A fitted model's guesses:

[ML-r²SCAN+rVV10 with HSE06 band edges] zinc silicate (11-20) deposited on lead zirconate (001): valence band step from PbZrO3 to Zn2SiO4 = -1.34 eV
[ML-r²SCAN+rVV10 with HSE06 band edges] titanium dioxide (101) (P4_2/mnm) deposited on ScAl3N4(010) [wurtzite (11-20)]: valence band step from ScAl3N4 to TiO2 = -0.22 eV
[ML-r²SCAN+rVV10 with HSE06 band edges] R-3m RbNdS2(0001) on Pm-3m SrTiO3(110) (remark: 4f levels left out): valence band step from SrTiO3 to RbNdS2 = 2.98 eV
[ML-r²SCAN+rVV10 with HSE06 band edges] R-3m Al4C3(0001) on Fm-3m Li2Te(111): valence band step from Li2Te to Al4C3 = 0.17 eV
[ML-r²SCAN+rVV10 with HSE06 band edges] thallium indium disulfide (0001) deposited on cesium sulfide (100): valence band step from Cs2S to TlInS2 = 0.51 eV
[ML-r²SCAN+rVV10 with HSE06 band edges] Pnma BiCuS2(001) on Fm-3m MgS(100): valence band step from MgS to BiCuS2 = 0.32 eV
[ML-r²SCAN+rVV10 with HSE06 band edges] Pa-3 MgTe2(110) on F-43m CdTe(110): valence band step from CdTe to MgTe2 = -0.04 eV
[ML-r²SCAN+rVV10 with HSE06 band edges] magnesium bromide (0001) deposited on SrMg2N2(10-11): valence band step from SrMg2N2 to MgBr2 = -4.59 eV
[ML-r²SCAN+rVV10 with HSE06 band edges] hexagonal boron nitride (0001) deposited on Ba5Sb4(100): valence band step from Ba5Sb4 to BN = -2.59 eV
[ML-r²SCAN+rVV10 with HSE06 band edges] lead selenide (100) deposited on strontium titanate (110): valence band step from SrTiO3 to PbSe = 2.63 eV
[ML-r²SCAN+rVV10 with HSE06 band edges] potassium sulfate (100) deposited on SnF3(111): valence band step from SnF3 to K2SO4 = -0.54 eV
[ML-r²SCAN+rVV10 with HSE06 band edges] cubic carbon(110) deposited on Ga4GeO8(20-1): valence band step from Ga4GeO8 to C = 2.19 eV
[ML-r²SCAN+rVV10 with HSE06 band edges] cubic zirconia(111) deposited on silicon carbide (111)B (F-43m): valence band step from SiC to ZrO2 = -1.97 eV
[ML-r²SCAN+rVV10 with HSE06 band edges] I4/mmm Ba2ZrO4(001) on Fm-3m BaS(100): valence band step from BaS to Ba2ZrO4 = -0.73 eV
[ML-r²SCAN+rVV10 with HSE06 band edges] P4/nmm LaOBr(001) on P-4m2 Ga2AsP(100) [zincblende (110)]: valence band step from Ga2AsP to LaOBr = -2.57 eV
[ML-r²SCAN+rVV10 with HSE06 band edges] magnesium sulfide (100) deposited on InGaN2(110) [wurtzite (10-10)]: valence band step from InGaN2 to MgS = -0.24 eV